Properties predicted by machine learning for real and hypothetical materials.

Compound & Functional & Remark & Predicted optical band gap E$_g$ from the Tauc plot [eV] \\
\hline
amorphous Si57Al43 oxynitride with 50% N & ML-r²SCAN with HSE06's shift & a learned potential made the glass; this method failed a lab check & 5.07 \\
a-Te$_{34}$Al$_{29}$Se$_{19}$P$_{18}$ & ML-r²SCAN with HSE06's shift & a learned potential made the glass; this method failed a lab check & 1.32 \\
amorphous N68Hf19La13 oxide & ML-r²SCAN with HSE06's shift & a learned potential made the glass; this method failed a lab check & 4.49 \\
a-S$_{60}$B$_{23}$Al$_{17}$ & ML-r²SCAN with HSE06's shift & a learned potential made the glass; this method failed a lab check & 3.40 \\
amorphous Ge36S44Se20 & ML-r²SCAN with HSE06's shift & a learned potential made the glass; this method failed a lab check & 1.86 \\
a-Se$_{63}$Sb$_{14}$In$_{13}$Ge$_{10}$ & ML-r²SCAN with HSE06's shift & a learned potential made the glass; this method failed a lab check & 1.58 \\
a-La$_2$O$_3$-SrO-Al$_2$O$_3$ (30.1 mol% La$_2$O$_3$ and 9.8 mol% Al$_2$O$_3$, balance SrO) & ML-r²SCAN with HSE06's shift & a learned potential made the glass; this method failed a lab check & 4.63 \\
a-Hf$_{0.8}$La$_{0.2}$O$_{0.35}$N$_{1.04}$ & ML-r²SCAN with HSE06's shift & a learned potential made the glass; this method failed a lab check & 2.86 \\
a-Si$_{64}$Ga$_{19}$In$_{17}$ & ML-r²SCAN with HSE06's shift & a learned potential made the glass; this method failed a lab check & 1.04 \\
a-Al$_{0.37}$B$_{0.33}$Y$_{0.3}$O$_{1.5}$ & ML-r²SCAN with HSE06's shift & a learned potential made the glass; this method failed a lab check & 6.29 \\
a-Nb$_{0.89}$Ta$_{0.06}$P$_{0.05}$O$_{2.5}$ & ML-r²SCAN with HSE06's shift & a learned potential made the glass; this method failed a lab check & 4.16 \\
amorphous Sc30S48Se22 & ML-r²SCAN with HSE06's shift & a learned potential made the glass; this method failed a lab check & 2.33 \\